Machine-learning estimates, not calculations

With ML-predicted r2SCAN+rVV10, we obtain for Al3Sc(111) on N-ended TaN(10−12) (tungsten carbide structure) (remark: this method has passed no lab check, and failed one on pairs that react) a work of separation of 2.9 J/m².
With ML-predicted r2SCAN+rVV10, we obtain for I4/mmm Gd2BiO2(001) on Pm-3m Fe4N(100) a work of separation of 3.2 J/m².
With ML-predicted r2SCAN+rVV10, we obtain for Pd(100) on SiS2(100) (remark: this method failed a lab check: work of separation) a work of separation of 1.4 J/m².
With ML-predicted r2SCAN+rVV10, we obtain for Im-3m Cr(110) on P-4m2 AlInAs2(112) [zincblende (110)] (remark: this method failed a lab check: work of separation) a work of separation of 2.4 J/m².